crystal; space group; case; theory; remark; result
ErKO4; Cm; (010) surface, from the bulk band edges; ML-hybrid DFT (HSE06); 4f levels left out; VBM depth below vacuum 5.30 eV
Be2InAsTe2; Cc, monoclinic; temperature: 300; ML-r2SCAN+rVV10; -; direction-averaged phonon thermal conductivity of the isotopically pure crystal at 300 K from the Boltzmann transport equation with r2SCAN 16.2 W/mK
Cs7Hf3S2N3O16; P21/c; -; ML-DFT (r2SCAN); -; CBM effective mass 6.8 m_e
non-crystalline Li0.89Bi0.11O0.61; -; -; ML-r2SCAN with HSE06's shift; "a learned potential made the glass; this method failed a lab check"; estimated E_g (Tauc) 3.52 eV
Mg2Zn6Ga3Fe3O17; P-1; -; ML-r2SCAN+U and HSE06; -; clamped-ion dielectric permittivity ε(∞) 3.99
MgIn2GeO6; C2/c, monoclinic; -; ML-DFT (r2SCAN); -; effective hole mass 3.12 m_e
Cr3C (010) [Pnma] contact to AgGaSe2 (101) [I-42d]; -; -; ML-r2SCAN+rVV10 with HSE06 band edges; this method failed a lab check; Φ_Bn 0.32 eV
Ge3N; P63/mmc, hexagonal; (10-12) facet; ML-DFT (r2SCAN); -; work function 4.64 eV
Ag2CoGeO4; Pc; -; ML-r2SCAN+U; -; CBM effective mass 0.31 m_e
amorphous Y66Si24La10 oxide; -; -; an ML model of a learned potential; -; ρ 4.74 g/cc
MgMnP2O7; P-1, triclinic; 300 K; ML-r2SCAN+U; -; isotopically pure κ_ph 3.6 W/mK
LaMg3N3; C2/m, monoclinic; -; ML-hybrid DFT (HSE06); -; estimated energy band gap 2.34 eV
non-crystalline Ti0.59Zr0.41O2; -; -; ML-r2SCAN with HSE06's shift; "a learned potential made the glass; this method failed a lab check"; estimated E_g (Tauc) 4.16 eV
LaCoC2; Amm2, orthorhombic; (113) facet; ML-DFT (r2SCAN); -; work function 2.77 eV
KAlF4 (001) [P4/mbm]/Ca3PN (110) [Pm-3m]; -; -; ML-r2SCAN+rVV10 with HSE06 band edges; -; valence band step from Ca3PN to KAlF4 -7.17 eV
BeSnP2; I-42d, tetragonal; tin-site iron (Fe_Sn); ML-hybrid DFT (HSE06); further charges may be stable; ε(0/−1) − E_v 0.18 eV
ScPdCuZn; F-43m, cubic; -; ML-DFT (r2SCAN); -; ħω_p 6.21 eV
Mg2P2Se6; R-3; V on Se's site; ML-DD-RSH-CAM; further charges may be stable; ε(+1/0) − E_v 1.23 eV
ScNO3; Pnma, orthorhombic; neutral oxygen vacancy (V_O), O-rich limit; ML-DFT (r2SCAN); -; E_f 3.02 eV
non-crystalline MgSiOxNy (Mg:Si = 68:32, O:N = 67:33); -; -; ML-hybrid DFT (HSE06); a learned potential made the glass; estimated energy gap including band tails 3.71 eV
amorphous Nb45Te29Si26 oxide; -; -; ML-DFT (r2SCAN); a learned potential made the glass; ε_s 16.0
HfSnO4; Pmmm, orthorhombic; 300 K; ML-DFT (r2SCAN); -; isotopically pure κ_ph 28.9 W/mK
LiBa2Co2N3; C2/c, monoclinic; 300 K; ML-DFT (r2SCAN); -; isotopically pure κ_ph 3.01 W/mK
amorphous Ga51In38Zn11 oxide; -; -; ML-r2SCAN+rVV10; a learned potential made the glass; ρ 5.96 g/cc
monolayer MoSSe (Se side down) on TiN(100); -; -; ML-r2SCAN+rVV10; -; unrelaxed work of adhesion 0.64 J/m²
Zr7MnO16; P1; -; ML-DFT (r2SCAN); -; shear modulus G 87 GPa
non-crystalline Si0.74Sc0.14Al0.07Ta0.05O1.92; -; -; ML-hybrid DFT (HSE06); a learned potential made the glass; estimated energy gap including band tails 5.62 eV
Ba3YGeBPd5; Cmcm, orthorhombic; (001) facet; ML-DFT (r2SCAN); -; energy of adsorption of OH (r²SCAN meta-GGA) -1.97 eV
olivine MnFeSiO4; -; 300 K; ML-r2SCAN+U; -; isotopically pure κ_ph 3.9 W/mK
AuS2O6·6H2O; P-1, triclinic; -; ML-r2SCAN+rVV10; -; E_form -1.04 eV/atom
C7H4Pd2N6; Amm2, orthorhombic; -; ML-r2SCAN+rVV10; -; effective hole mass 1.92 m_e
NdHfSbO6; Pm, monoclinic; -; ML-DFT (r2SCAN); -; clamped-ion dielectric permittivity ε(∞) 4.05